Estimates for ideal, clean interfaces

Pbam Bi2Al4O9(010) on R-3m NaLuS2(10-14) by surrogate r2SCAN+rVV10 => work of separation per unit area 0.42 J m-2
Ta(110) on top of SiO₂(0001) (quartz type) by surrogate r2SCAN+rVV10 (remark: this method failed a lab check: a work of adhesion's change between two substrates) => interface separation energy 0.24 J m-2
CsPbBr₃(100) [Pm3̄m] on PbS(100) [Fm3̄m] by surrogate r2SCAN+rVV10 => work of separation per unit area 0.51 J m-2
B₆O(011̄2) [R3̄m] on Ta₃N₅(110) [Cmcm] by surrogate r2SCAN+rVV10 => work of separation per unit area 2.22 J m-2
TiN(001) on top of rhombohedral perovskite-type LaAlO₃(101̄4) by surrogate r2SCAN+rVV10 (remark: this method failed a lab check: a work of adhesion's change between two substrates) => interface separation energy 1.25 J m-2
YB₂(101̄1) [P6/mmm] on Zr(101̄0) [P6₃/mmc] by surrogate r2SCAN+rVV10 => work of separation per unit area 3.22 J m-2
PtAl(110) [P2₁3] on BaSrTi₂O₆(100) [I4mm] [perovskite (110)] by surrogate r2SCAN+rVV10 (remark: this method failed a lab check: work of separation) => work of separation per unit area 1.58 J m-2
I41md NbP(103) on Fm-3m Ag(100) by surrogate r2SCAN+rVV10 => work of separation per unit area 1.91 J m-2
YB₂(112̄0) [P6/mmm] on Bi₂TeO₆(010) [Cmce] by surrogate r2SCAN+rVV10 (remark: this method failed a lab check: work of separation) => work of separation per unit area 3.19 J m-2
KNO₃(112̄0) [R3m] on Na₄OI₂(001) [I4/mmm] by surrogate r2SCAN+rVV10 => work of separation per unit area 0.22 J m-2
Nb(110) on top of tugarinovite-type WO₂(111) by surrogate r2SCAN+rVV10 (remark: this method has passed no lab check, and failed one on pairs that react) => interface separation energy 3.11 J m-2
K(100) [Im3̄m] on BaTiF₆(101̄0) [R3̄m] by surrogate r2SCAN+rVV10 (remark: this method failed a lab check: work of separation) => work of separation per unit area 0.81 J m-2
LaS(100) [Fm3̄m] on ScS(100) [Fm3̄m] by surrogate r2SCAN+rVV10 => work of separation per unit area 0.63 J m-2
LuS(100) [Fm3̄m] on SrGa₄(112) [I4/mmm] by surrogate r2SCAN+rVV10 => work of separation per unit area 1.21 J m-2
I4/mcm Zr2Ni(110) on Im-3m K(110) by surrogate r2SCAN+rVV10 => work of separation per unit area 0.93 J m-2
Ca(111) [Fm3̄m] on Cu₂SiSe₃(010) [Cc] by surrogate r2SCAN+rVV10 (remark: this method failed a lab check: work of separation) => work of separation per unit area 2.09 J m-2
AlInP₂(100) [P4̄m2] [zincblende (110)] on Na₂S(111) [Fm3̄m] by surrogate r2SCAN+rVV10 => work of separation per unit area 0.42 J m-2
P63/m Ti3Se4(10-10) on Fm-3m Ir(111) by surrogate r2SCAN+rVV10 => work of separation per unit area 2.48 J m-2
NiSi₂(111) [Fm3̄m] on MgAg(110) [Pm3̄m] by surrogate r2SCAN+rVV10 => work of separation per unit area 2.04 J m-2
Fd-3m LaRh2(100) on Pm-3m NdHg(100) by surrogate r2SCAN+rVV10 => work of separation per unit area 3.56 J m-2
Li(100) [Im3̄m] on Al₂O₃(0001) [R3̄c] by surrogate r2SCAN+rVV10 (remark: this method failed a lab check: work of separation) => work of separation per unit area 2.17 J m-2
FeAl₃Si₂(100) [Pbcn] on La₂O₂Te(103) [I4/mmm] by surrogate r2SCAN+rVV10 (remark: this method failed a lab check: work of separation) => work of separation per unit area 1.09 J m-2
Pnma Ni2Si(001) on Cmcm ZrGe2(010) by surrogate r2SCAN+rVV10 => work of separation per unit area 3.53 J m-2
AuSn₄(010) [Ccce] on TaRu(101) [P4/mmm] by surrogate r2SCAN+rVV10 => work of separation per unit area 2.58 J m-2